Estimates, from a fitted model

# ML-estimated formation enthalpy [eV/atom]; ML-estimated shear modulus [GPa]; ML-estimated volume per atom [Å³]; ML-estimated incompressibility [GPa]; ML-estimated room-temperature thermal conductivity [W/m·K]
NiMn3 | -0.14 72 12.72 100 17.2
GdTi3O7 | -3.42 69 11.58 158 1.88
FeAg | 0.25 42.1 14.88 113 52
Ba5As3 | -1.19 16.6 36.8 33.7 0.80
Rh4S5O | -0.58 63 15.16 146 6.7
orthorhombic GePt2Se4 (#62) | -0.41 25.5 21.4 53 2.21
Fe6Ge5N2O13 | -1.51 46.8 12.19 123 4.04
O7Mo2Pr2 | -2.84 71 12.86 146 3.08
orthorhombic BiO0.78Se0.22I (#62) | -0.83 17.4 26.1 34.4 0.74
Al3Ir | -0.70 73 15.18 150 10.0
RbPBr6 | -0.80 5.1 33.3 10.8 0.61
P63/mmc FeBi | 0.13 33.1 20.5 59 7.7
Li16.42Si3.92Ge0.08 | -0.24 21.0 16.00 28.2 1.91
CeSbO4 | -2.70 58 13.89 130 4.22
LiPTe2 | -0.43 14.3 25.0 25.2 1.81
Mo0.9Rh3.1 | -0.20 137 13.97 280 34.0
cubic NdBrO3 (#198) | -1.80 28.1 16.04 62 1.38
SiAu2 | -0.05 30.6 16.72 132 26.5
Bi3IO3S | -1.04 26.4 20.9 49.8 0.82
Ag3SeCl | -0.30 11.2 21.7 47.0 0.318
InSI | -0.67 10.7 31.8 18.8 1.25
Ta2Pd | -0.22 72 16.84 216 24.1
IrSiS4 | -0.64 40.1 18.82 71 14.2
AgFe2 | 0.22 47.1 13.88 122 38.5